Estimates for ideal, clean interfaces

Formula & Functional & Remark & Work of separation per unit area [J m⁻²] \\
\hline
I4/mmm VNi3(001) on P21/c ZnAs2(100) & ML-predicted r2SCAN+rVV10 & this method failed a lab check: work of separation & 2.07 \\
Fm-3m HfB12(100) on Fd-3m HfW2(100) & ML-predicted r2SCAN+rVV10 & - & 5.99 \\
Gd$_2$BiO$_2$(103) [I4/mmm] on top of MgAu(100) [Pm-3m] & ML-predicted r2SCAN+rVV10 & - & 1.36 \\
WB(001) [I4$_1$/amd] on top of BaMg$_2$P$_2$(10-11) [P-3m1] & ML-predicted r2SCAN+rVV10 & this method failed a lab check: work of separation & 1.03 \\